Please note that all values here are machine-learned estimates of the indicated method's results, not actual calculations or measurements. Some random noise has been added.

[estimated HSE06 hybrid DFT] The E_b (neutral pair from neutral constituents, > 0 is attractive) for the vacancy–Zn complex (V_{As}–Zn_{Al}) in zinc-blende AlAs is 2.76 eV.
If you need the energy of segregation (dopant at the optimal interface site minus dopant in the semiconductor) for the Zr_i defect at the interface that SiGe(110) forms with W (remark: an idealized interface), estimated r2SCAN meta-GGA gives -3.0 eV.
Our estimated r2SCAN meta-GGA estimate of the interface segregation energy (lowest-energy interface site minus semiconductor bulk site) for one phosphorus atom in place of a host Si atom at the boundary between Si(100) and a film of NbNi3 (remark: an idealized interface) is -0.80 eV.
[estimated r2SCAN+rVV10] The work of adhesion (energy per area to part the interface into relaxed surfaces, leaving the impurity where the energy is lower) for the Ba(110)/TiC(110) (rock salt structure) interface after the addition of sulfur at a coverage of 0.67 ML (remark: this method has passed no lab check, and failed one on pairs that react) is 2.1 J m⁻².
Within the estimated HSE06 hybrid DFT approximation, the binding energy (positive if they attract) (between neutral defects) for the boron–sulfur complex (B_{i}–S_{Si}) in elemental silicon (Si) takes the value 2.7 eV.
In this work, the segregation energy for interstitial nitrogen located at the SiGe(100)/Hf2Si (CuAl2 type) boundary (remark: an idealized interface) at the estimated r2SCAN meta-GGA level is about -3.1 eV.
For an interface between Eu and Ge(100) containing magnesium occupying one Ge site (remark: an idealized interface), we find the estimated r2SCAN meta-GGA best-site segregation energy to be about -1.5 eV.
The short answer is that the estimated HSE06 hybrid DFT pair binding energy for neutral defects (positive means attraction) for Mo on W's site next to interstitial Co in 2H-WS2 (P63/mmc) is 1.0 eV.
The entry for Bi(0001) on SiO2(110) (rutile structure) with silicon at 2.43 monolayer coverage between them (remark: not checked against measurements) records the estimated r2SCAN meta-GGA relaxed work of separation (cost per unit area of detaching the film, with the impurity on the more favourable face) as about 0.6 J m⁻².
